Machine-learned estimates follow: all values approximate what the named method would give, and none is a calculation or measurement. Some random noise has been added.

Within the ML-r2SCAN approximation, the segregation energy (energy change on moving the dopant from inside the semiconductor to its most stable interface site) for Na at an interstitial site in the interfacial region of CuTe/Si(100) (remark: an idealized interface) takes the value about -3.5 eV.
When SnO2(100) coated with Ni(111), with 6.6 Cl atoms per square nanometre at the boundary (remark: not checked against measurements) is treated with ML-r2SCAN, the work of separation (relaxed separated slabs minus the joined interface, per unit area, with the impurity on its preferred side) is 0.02 J m⁻².
When a substitutional Al dopant complexed with a substitutional Ru dopant in α-Ge is treated with ML-HSE06, the pair binding energy (neutral defects, > 0 is attractive) is 0.24 eV.
For interstitial Co next to interstitial Nb in zinc-blende SiGe (F-43m, an ordered alloy), the ML-HSE06 pairing energy (> 0 is attractive) for neutral defects is about 1.18 eV.
Next is Li on Ga's site next to O on As's site in CuAu-I ordered InGaAs2 (P-4m2, an ordered alloy), where ML-HSE06 puts the binding energy (isolated defects minus complex) for neutral pair from neutral constituents at 1.6 eV.
